Calculated results with some random noise added

approximate HSE06 run on monoclinic HfO2 in P21/c, In on Hf's site next to Sc on Hf's site finished: binding energy (positive if they attract) (In_Hf(0) + Sc_Hf(-1) → In_Hf–Sc_Hf(-1)) = -0.12 eV
approximate HSE06 run on rhombohedral perovskite lanthanum aluminium oxide, vacancy–N defect pair (VAl–NO) finished: binding energy (positive if they attract) (N_O(-1) + v_Al(-3) → N_O–v_Al(-4)) = -0.9 eV